These calculated values have been blurred a little, so none is exact

| Crystal | Space group | Case | Functional | Remark | Result |
|---|---|---|---|---|---|
| alpha-Al2O3 | - | Zr–Zr defect pair (ZrAl–ZrAl) | approximate hybrid DFT (HSE06) | - | binding energy E_b for Zr(Al)⁻ + Zr(Al)⁰ → (Zr(Al)-Zr(Al))⁻ (> 0 is attractive) 2.34 eV |
| monoclinic HfO2 | - | Sr–H defect pair (Sr(Hf)–H(i)) | approximate hybrid DFT (HSE06) | - | binding energy E_b for Sr(Hf)²⁻ + H(i)⁻ → (Sr(Hf)-H(i))³⁻ (> 0 is attractive) 0.21 eV |
| 4H-SiC | P6_3mc, No. 186 | C–N defect pair (CSi–NC) | approximate hybrid DFT (HSE06) | - | binding energy E_b for C(Si)⁰ + N(C)⁺ + e⁻ → (C(Si)-N(C))⁰ (> 0 is attractive) 1.38 eV |
| monoclinic ZrO2 | P21/c | La on Zr's site next to Nb on Zr's site | approximate hybrid DFT (HSE06) | - | binding energy E_b for La(Zr)⁻ + Nb(Zr)⁺ → (La(Zr)-Nb(Zr))⁰ (> 0 is attractive) 0.13 eV |
| wurtzite GaN | - | Mn–F defect pair (Mn(Ga)–F(i)) | approximate hybrid DFT (HSE06) | Mn_Ga–F_i can rearrange into a lower defect; F_i can rearrange into a lower defect | binding energy E_b for Mn(Ga)⁰ + F(i)⁻ → (Mn(Ga)-F(i))⁻ (> 0 is attractive) 1.52 eV |